Surrogate-model predictions

Q: What does surrogate r²SCAN+rVV10 give for a trigonal Ac2O3(0001)/orthorhombic NaAlF4(010) junction?
A: The work per unit area to separate the interface into two free surfaces is 0.82 J m⁻².

Task: estimate the surrogate r²SCAN+rVV10 result for F-43m InP(111)B on Fm-3m PbSe(111).
Answer: work per unit area to separate the interface into two free surfaces 1.08 J m⁻²